Machine-learning estimates, not calculations

cubic lithium (110) covered by cubic HoRh (110) by estimated r2SCAN+rVV10 → W_sep 1.8 J/m2
monoclinic strontium germanate (111̄) covered by tetragonal hafnium oxide (001) by estimated r2SCAN+rVV10 → W_sep 1.3 J/m2
trigonal titanium diselenide (0001) covered by cubic ZrMo₂ (110) by estimated r2SCAN+rVV10 → W_sep 2.4 J/m2
tetragonal tungsten disilicide (110) covered by cubic PrPt₂ (100) by estimated r2SCAN+rVV10 → W_sep 3.4 J/m2
P4/mmm MnGa(001) on P4/mmm MnPt(001) by estimated r2SCAN+rVV10 → W_sep 4.3 J/m2
Cmcm ScSi(010) on Fm-3m Ni(100) by estimated r2SCAN+rVV10 → W_sep 3.5 J/m2
Co(0001) on CoSi(110) (FeSi structure) by estimated r2SCAN+rVV10 (remark: this method has passed no lab check, and failed one on pairs that react) → W_sep 3.6 J/m2
hafnium oxide (100) (polar orthorhombic hafnia type) with a sodium (110) overlayer by estimated r2SCAN+rVV10 (remark: this method failed a lab check: a work of adhesion's change between two substrates) → W_sep 0.9 J/m2
orthorhombic ZrGeTe₄ (010) covered by cubic tantalum (100) by estimated r2SCAN+rVV10 (remark: this method failed a lab check: work of separation) → W_sep 2.5 J/m2
Fe2P-type palladium silicide (0001) with a palladium (001) overlayer by estimated r2SCAN+rVV10 (remark: this method has passed no lab check, and failed one on pairs that react) → W_sep 3.4 J/m2
trigonal CaMg₂Bi₂ (0001) covered by cubic PrMg (111) by estimated r2SCAN+rVV10 (remark: this method failed a lab check: work of separation) → W_sep 1.4 J/m2
FeB-type zirconium monosilicide (210) with a magnesium (0001) overlayer by estimated r2SCAN+rVV10 (remark: this method has passed no lab check, and failed one on pairs that react) → W_sep 1.8 J/m2
tetragonal tin monoxide (001) covered by orthorhombic germanium selenide (100) by estimated r2SCAN+rVV10 → W_sep 0.3 J/m2
tetragonal lanthanum fluorosulfide (101) covered by cubic thorium monotelluride (110) by estimated r2SCAN+rVV10 (remark: this method failed a lab check: work of separation) → W_sep 1.2 J/m2
P6/mmm CoSn(0001) on R-3m Bi2Te3(0001) by estimated r2SCAN+rVV10 (remark: this method failed a lab check: work of separation) → W_sep 1.1 J/m2
Pt(111) on AlF3(10−10) (rhombohedral trifluoride structure) by estimated r2SCAN+rVV10 (remark: this method failed a lab check: a work of adhesion's change between two substrates) → W_sep 0.3 J/m2
orthorhombic palladium monosilicide (111) covered by cubic titanium carbide (100) by estimated r2SCAN+rVV10 → W_sep 2.7 J/m2
P213 RuSi(110) on R-3m KLaTe2(10-14) by estimated r2SCAN+rVV10 → W_sep 0.9 J/m2
I41/a SrWO4(101) on Pnma Sr2Sn(101) by estimated r2SCAN+rVV10 → W_sep 1.3 J/m2
orthorhombic dicalcium germanide (100) covered by tetragonal CuAu (101) by estimated r2SCAN+rVV10 (remark: this method failed a lab check: work of separation) → W_sep 1.6 J/m2
trigonal SrMg₂Sb₂ (0001) covered by hexagonal YGa₂ (0001) by estimated r2SCAN+rVV10 (remark: this method failed a lab check: work of separation) → W_sep 1.4 J/m2
Fm-3m Ca(100) on P-3m1 La2O2S(01-11) by estimated r2SCAN+rVV10 (remark: this method failed a lab check: work of separation) → W_sep 1 J/m2
rhombohedral lanthanum aluminate (112̄0) covered by cubic HoTl (110) by estimated r2SCAN+rVV10 (remark: this method failed a lab check: work of separation) → W_sep 2 J/m2
cubic lithium (100) covered by trigonal discandium carbide (0001) by estimated r2SCAN+rVV10 → W_sep 1.4 J/m2
trigonal tantalum hemicarbide (011̄1) covered by orthorhombic gallium (100) by estimated r2SCAN+rVV10 → W_sep 2.6 J/m2
orthorhombic cobalt monoboride (001) covered by cubic molybdenum (110) by estimated r2SCAN+rVV10 → W_sep 5.6 J/m2
orthorhombic dimolybdenum carbide (010) covered by cubic HfW₂ (111) by estimated r2SCAN+rVV10 → W_sep 5.5 J/m2
cubic niobium-tin (111) covered by hexagonal YGa₂ (0001) by estimated r2SCAN+rVV10 → W_sep 3.5 J/m2
Imma BaAg2(011) on P21 HfZrO4(10-2) [ferroelectric hafnia (210)] by estimated r2SCAN+rVV10 (remark: this method failed a lab check: work of separation) → W_sep 1.7 J/m2
Nb(110) on VN(110) (rock salt structure) by estimated r2SCAN+rVV10 (remark: this method has passed no lab check, and failed one on pairs that react) → W_sep 4.3 J/m2
tetragonal Sr₂Nb₅O₉ (001) covered by cubic Co₂MnGa (110) by estimated r2SCAN+rVV10 → W_sep 1.8 J/m2
hexagonal molybdenum phosphide (101̄0) covered by cubic lanthanum antimonide (100) by estimated r2SCAN+rVV10 → W_sep 1.5 J/m2